Estimates for ideal, clean interfaces

the FePd(001)/Pd3Sn(111) interface was studied in surrogate r2SCAN+rVV10, where its ideal work of separation (W_sep) equals 3.44 J m⁻².

Within surrogate r2SCAN+rVV10, the Nb3Se4(10-10)/PtTe2(0001) interface is found to have an ideal work of separation (W_sep) of 0.89 J m⁻².

the Cu2SnTe3(010)/NdPt2(110) interface was studied in surrogate r2SCAN+rVV10, where its ideal work of separation (W_sep) equals 1.71 J m⁻².

the WC(10-11)/K2Te(111) interface was studied in surrogate r2SCAN+rVV10 (remark: this method failed a lab check: work of separation), where its ideal work of separation (W_sep) equals 0.63 J m⁻².

Within surrogate r2SCAN+rVV10, P42/mnm CrO2(110) on P-3m1 Ti2O(10-10) is found to have an ideal work of separation (W_sep) of 5.29 J m⁻².

the LiZn(111)/FeP2(010) interface was studied in surrogate r2SCAN+rVV10 (remark: this method failed a lab check: work of separation), where its ideal work of separation (W_sep) equals 1.51 J m⁻².

Pm-3m MgAu(100) on Pna21 MgSiN2(010) was studied in surrogate r2SCAN+rVV10 (remark: this method failed a lab check: work of separation), where its ideal work of separation (W_sep) equals 1.59 J m⁻².

Within surrogate r2SCAN+rVV10, the SrSn2As2(0001)/KLaTe2(01-12) interface (remark: this method failed a lab check: work of separation) is found to have an ideal work of separation (W_sep) of 0.27 J m⁻².

Within surrogate r2SCAN+rVV10, the Ta2C(0001)/Fe(110) interface is found to have an ideal work of separation (W_sep) of 5.19 J m⁻².

Within surrogate r2SCAN+rVV10, I4/mmm NbGa3(001) on F-43m ZnTe(110) (remark: this method failed a lab check: work of separation) is found to have an ideal work of separation (W_sep) of 1 J m⁻².

Within surrogate r2SCAN+rVV10, the YGe(010)/YF3(010) interface (remark: this method failed a lab check: work of separation) is found to have an ideal work of separation (W_sep) of 0.76 J m⁻².

Within surrogate r2SCAN+rVV10, the GaSb(111)A/MnTe(0001) interface is found to have an ideal work of separation (W_sep) of 1.06 J m⁻².